* Co2MnBa8N8 (space group C2/m): ML-DFT-r2SCAN plasmonic quality −ε1/ε2 at 633 nm 0.0
* Au3Sb (space group Imm2): ML-DFT-r2SCAN plasmonic quality −ε1/ε2 at 633 nm 0.7
* In10Ag2La (space group Fmmm): ML-DFT-r2SCAN plasmonic quality −ε1/ε2 at 633 nm 1.0
* Y4AlS3 (space group Cmmm): ML-r2SCAN+rVV10 plasmonic quality −ε1/ε2 at 633 nm 0.1
* ZnLi2C7 (space group Cmmm): ML-DFT-r2SCAN plasmonic quality −ε1/ε2 at 633 nm 1.1
* Ga7Sc3MgLa2 (space group Pmmm): ML-DFT-r2SCAN plasmonic quality −ε1/ε2 at 633 nm 0.1
* Mg2PdAu2Y (space group P-3m1): ML-DFT-r2SCAN plasmonic quality −ε1/ε2 at 633 nm 1.0
* Ni12PdLa4 (space group Im-3m): ML-DFT-r2SCAN plasmonic quality −ε1/ε2 at 633 nm 0.0